# Output of a DFT surrogate for possibly hypothetical materials

Calculations on Ge₂IrPtSc in P4/nmm, No. 129 with ML-r2SCAN meta-GGA yield a predicted band gap of 0.00 eV.
With ML-r2SCAN meta-GGA, we obtain for Be6AlCu2BS10 in C2221 a hole effective mass of 1.37 m_0.
Calculations on the monolayer MoSe₂/ZrTe₂ interface with ML-r²SCAN+rVV10 yield an unrelaxed separation energy per unit area of 0.27 J m-2.
With ML-r²SCAN+rVV10, we obtain for bilayer LiTa2S4 (remark: this method failed a lab check) a work of separation W_sep of 0.395 J m-2.